Rough figures, taken from calculations and perturbed at random

With approximate HSE06, we obtain for v_Ga–v_N in gallium nitride a complex binding energy for (v_Ga–v_N)¹⁻ from v_Ga²⁻ + v_N¹⁺ (positive if bound) of 2.63 eV.
Calculations on Be_Si–Sc_Si in 4H-silicon carbide with approximate HSE06 (remark: Be_Si–Sc_Si can rearrange into a lower defect) yield a complex binding energy for (Be_Si–Sc_Si)²⁻ from Be_Si¹⁻ + Sc_Si¹⁻ (positive if bound) of -0.1 eV.
Calculations on migration of the Al_Hf–v_Hf pair in hafnium oxide [P2₁/c] (monoclinic, q=-5) with approximate HSE06 (remark: The guest and the vacancy have formal charges of one sign, so they may repel, and be kept together only by the definition) yield a migration barrier Em in the [0 0 1] direction of 1.87 eV.
Calculations on N on O's site next to a vacancy of O in monoclinic ZrO2 [P21/c] with approximate HSE06 yield a complex binding energy for Fermi energy at mid-gap (positive if bound) of 0.99 eV.
With approximate HSE06, we obtain for Ge_Ga–N_O in β-gallium oxide (remark: the host may rearrange around Ge_Ga–N_O(+3)) a (3+/2+) charge transition level above the VBM of 1.11 eV.
Calculations on Ga_Mg–Ti_Mg in magnesium oxide with approximate HSE06 yield a (2+/1+) charge transition level above the VBM of 4.34 eV.
With approximate HSE06, we obtain for B_Si–Ti_Hf in hafnon (hafnium silicate) (remark: the host may rearrange around B_Si–Ti_Hf(+1)) a complex binding energy for (B_Si–Ti_Hf)¹⁺ from B_Si¹⁺ + Ti_Hf⁰ (positive if bound) of 0.01 eV.
Calculations on O_N–O_N in beta-silicon nitride with approximate HSE06 yield a (2+/0) charge transition level above the VBM of 2.81 eV.